Machine-learning estimates, not calculations

HfSi₂(010)/BaAg₅(101̄0) was studied in estimated r2SCAN+rVV10, where its work of separation equals 2.39 J m-2.
Rh₂O₃(001)/Ho₂O₃(110) was studied in estimated r2SCAN+rVV10, where its work of separation equals 1.9 J m-2.
Within estimated r2SCAN+rVV10, the Re(0001)/MoSi-terminated Mo₃Si(001) (A15 type) interface (remark: this method has passed no lab check, and failed one on pairs that react) is found to have a work of separation of 4.91 J m-2.
Ge(110)/LaOCl(001) was studied in estimated r2SCAN+rVV10, where its work of separation equals 0.19 J m-2.
Within estimated r2SCAN+rVV10, LaCuOS(102)/Ge(110) is found to have a work of separation of 1.15 J m-2.
P63/mmc Hf2S(0001) on I4/mmm Gd2BiO2(101) was studied in estimated r2SCAN+rVV10, where its work of separation equals 3.01 J m-2.
Pm-3m HfIr3(100) on Fm-3m TaC(100) was studied in estimated r2SCAN+rVV10, where its work of separation equals 4.11 J m-2.
Within estimated r2SCAN+rVV10, CrB(010)/cubic SrZrO₃(110) (remark: this method failed a lab check: work of separation) is found to have a work of separation of 1.99 J m-2.
Ge(110)/Ga₂Se₃(010) was studied in estimated r2SCAN+rVV10, where its work of separation equals 1.45 J m-2.
the Al(111)/NiSi(210) (MnP type) interface was studied in estimated r2SCAN+rVV10 (remark: this method has passed no lab check, and failed one on pairs that react), where its work of separation equals 2.48 J m-2.
Within estimated r2SCAN+rVV10, HoHg(110)/TaRuSb(110) (remark: this method failed a lab check: work of separation) is found to have a work of separation of 2.79 J m-2.
Na(100)/Co₂FeSi(100) was studied in estimated r2SCAN+rVV10, where its work of separation equals 1.5 J m-2.